# A fitted model's guesses for possibly hypothetical materials

ML-r²SCAN gives Y6MgPb2Se4S5 [P63/mmc] a shear modulus of 33.0 GPa.
ML-r²SCAN with HSE06 band edges gives the Mo_In defect in CaIn2S4 [#66] (remark: further charges may be stable) a (1-/0) CTL above the VBM of 2.78 eV.
ML-RPBE predicts that the (130) face of La3Au3In [#63] has a RPBE adsorption energy of S of -2.80 eV.
ML-r²SCAN predicts that LiZnAs [P4/nmm] has an estimated VBM–CBM gap of 1.04 eV.